# ML estimates for materials that may not exist (not calculations)

* Ac₂Ta₄NbO₁₆ (P2/c, no. 13): ML-HSE06 estimated VBM–CBM gap 0.04 eV
* Be4Si3GeP6N2 (C2/c): ML-HSE06 ion-clamped dielectric constant 7.81
* CaPuF₆ (C2/m, no. 12): ML-HSE06 estimated VBM–CBM gap 3.92 eV
* Sr2LaRuS6 (R-3): ML-r²SCAN and HSE06 static k value 25.6
* BaHfWO₆ (P-31c, no. 163), 300 K: ML-r2SCAN lattice thermal conductivity without isotope scattering 2.56 W/m·K
* Pd₅Pb (R-3m, no. 166): ML-r2SCAN formation energy per atom -0.16 eV per atom
* TlTaS3 (Pnma), Pb on Tl's site: ML-HSE06 (remark: further charges may be stable) (+/0) CTL above the VBM 1.08 eV
* Li₈Te₂O₉ (P-1, no. 2): ML-r2SCAN hole mass 4.4 m_e